1. NiMg2Al9 (space group R-3m): ML-r2SCAN interband ε2 at 3 eV 15.3
2. BCo₄Er (space group P6/mmm): ML-r2SCAN interband ε2 at 3 eV 13.4
3. Be₂Ir₃Mo₂V₅ (space group Cmmm): ML-r2SCAN interband ε2 at 3 eV 24.1
4. Ba₂Bi₃ (space group Immm): ML-r2SCAN+rVV10 interband ε2 at 3 eV 11.1
5. Pt₆RhTi (space group P4/mmm): ML-r2SCAN interband ε2 at 3 eV 20.3
6. Al₄Ga₂LaRh (space group P4/mmm): ML-r2SCAN interband ε2 at 3 eV 15.0
7. Bi₂IrZr₆ (space group P-62m): ML-r2SCAN interband ε2 at 3 eV 14.2
8. Co₄MnW (space group I4/mmm): ML-r2SCAN interband ε2 at 3 eV 23.5
9. Al₂CCo₂Y (space group P4/mmm): ML-r2SCAN interband ε2 at 3 eV 11.2
10. Bi₆TaY₃Zr₂ (space group C2/m): ML-r2SCAN interband ε2 at 3 eV 14.7
11. MoRh5Ga4 (space group P4/mmm): ML-r2SCAN interband ε2 at 3 eV 15.1
12. AlIn₂Ir₃Pt₃Y₃ (space group P2/m): ML-r2SCAN interband ε2 at 3 eV 11.8
13. Sc3SiS2 (space group Immm): ML-r2SCAN interband ε2 at 3 eV 9.0
14. Ge₂RhSr (space group Immm): ML-r2SCAN interband ε2 at 3 eV 9.3
15. Ba2Ca2BiSbN (space group I4mm): ML-r2SCAN+rVV10 interband ε2 at 3 eV 5.64
16. B₄N₃Ti₅ (space group P-3m1): ML-r2SCAN interband ε2 at 3 eV 11.9